Estimated by a model fitted to DFT

At the estimated r²SCAN+rVV10 level, tetragonal ScVO₄(100) deposited on trigonal Pr₂O₃(011̄1) shows a work of separation of 1.34 J/m².
At the estimated r²SCAN+rVV10 level, cubic YIr₂(111) deposited on cubic MgAu(111) shows a work of separation of 3.06 J/m².
At the estimated r²SCAN+rVV10 level, P4/mmm NbRu(101) on Fm-3m Ag(100) shows a work of separation of 2.82 J/m².
At the estimated r²SCAN+rVV10 level, P41212 SiO2(001) on Pa-3 MgTe2(100) shows a work of separation of 1.66 J/m².
At the estimated r²SCAN+rVV10 level, tetragonal ZnIn₂Te₄(100) deposited on cubic LiF(100) shows a work of separation of 0.13 J/m².
According to estimated r²SCAN+rVV10, orthorhombic NiSi(001) deposited on orthorhombic Ca₃VN₃(010) (remark: this method failed a lab check: work of separation) has a work of separation of 1.88 J/m².
At the estimated r²SCAN+rVV10 level, C2/m TiO(001) on Fm-3m VN(100) shows a work of separation of 2.13 J/m².
According to estimated r²SCAN+rVV10, Fd-3m LiZn(100) on Fm-3m Co2MnSn(100) has a work of separation of 3.63 J/m².
According to estimated r²SCAN+rVV10, Pm-3n V3Si(111) on Fdd2 Y3Ge5(010) has a work of separation of 3.16 J/m².
According to estimated r²SCAN+rVV10, hexagonal Cd(0001) deposited on cubic MgS(100) (remark: this method failed a lab check: work of separation) has a work of separation of 0.44 J/m².
At the estimated r²SCAN+rVV10 level, tetragonal WSi₂(110) deposited on cubic LaZn(110) shows a work of separation of 2.91 J/m².
According to estimated r²SCAN+rVV10, tetragonal SrGa₄(112) deposited on cubic TiPtGe(100) (remark: this method failed a lab check: work of separation) has a work of separation of 2.33 J/m².
According to estimated r²SCAN+rVV10, cubic ZrN(100) deposited on cubic YAg(100) has a work of separation of 2.21 J/m².
At the estimated r²SCAN+rVV10 level, tetragonal MnIr(112) deposited on hexagonal PbI₂(0001) [4H polytype] (remark: this method failed a lab check: work of separation) shows a work of separation of 0.79 J/m².
According to estimated r²SCAN+rVV10, orthorhombic La₂TiO₅(100) deposited on trigonal Si₃N₄(101̄0) has a work of separation of 2.59 J/m².
According to estimated r²SCAN+rVV10, trigonal GeO₂(101̄1) deposited on trigonal Te(101̄0) has a work of separation of 0.68 J/m².
According to estimated r²SCAN+rVV10, rhombohedral B₁₃C₂(0001) deposited on tetragonal SnO₂(101) (remark: this method failed a lab check: work of separation) has a work of separation of 4.53 J/m².
According to estimated r²SCAN+rVV10, tetragonal HfO₂(100) deposited on orthorhombic Y₃GaO₆(110) has a work of separation of 2.12 J/m².
According to estimated r²SCAN+rVV10, P-3m1 Co2AlSi2(0001) on F-43m GaP(111)A (remark: this method failed a lab check: work of separation) has a work of separation of 1.74 J/m².
According to estimated r²SCAN+rVV10, R-3m Bi(01-12) on F-43m NbRuSb(110) (remark: this method failed a lab check: work of separation) has a work of separation of 1.59 J/m².
According to estimated r²SCAN+rVV10, hexagonal Ti₃Al(101̄0) deposited on monoclinic TaSb₂(101̄) has a work of separation of 2.87 J/m².
According to estimated r²SCAN+rVV10, cubic LaB₆(111) deposited on hexagonal BaAg₅(0001) has a work of separation of 1.57 J/m².
According to estimated r²SCAN+rVV10, cubic PmPo(100) deposited on orthorhombic Nb₅B₆(010) has a work of separation of 2.65 J/m².
At the estimated r²SCAN+rVV10 level, orthorhombic ScGe₂(021) deposited on tetragonal TiAl₃(112) shows a work of separation of 2.29 J/m².
According to estimated r²SCAN+rVV10, cubic Ag(100) deposited on orthorhombic CrB(021) has a work of separation of 2.78 J/m².
According to estimated r²SCAN+rVV10, hexagonal PtSb(101̄1) deposited on orthorhombic Ga(100) has a work of separation of 2.04 J/m².
According to estimated r²SCAN+rVV10, hexagonal Tc(0001) deposited on hexagonal ScTe(101̄0) has a work of separation of 1.54 J/m².
According to estimated r²SCAN+rVV10, K(110)/Co2Si-structured Ni₂Si(210) (remark: this method has passed no lab check, and failed one on pairs that react) has a work of separation of 1.25 J/m².
According to estimated r²SCAN+rVV10, Al(001)/SiC(112̄0) (4H type) (remark: this method failed its lab check) has a work of separation of 2.59 J/m².
At the estimated r²SCAN+rVV10 level, orthorhombic Ca₃VN₃(010) deposited on trigonal SrGeTeO₆(0001) shows a work of separation of 1.48 J/m².
According to estimated r²SCAN+rVV10, P-3m1 PtSe2(0001) on Cc Cu2GeS3(010) (remark: this method failed a lab check: work of separation) has a work of separation of 0.27 J/m².
According to estimated r²SCAN+rVV10, cubic Co(110) deposited on orthorhombic BaCeO₃(001) (remark: this method failed a lab check: work of separation) has a work of separation of 1.89 J/m².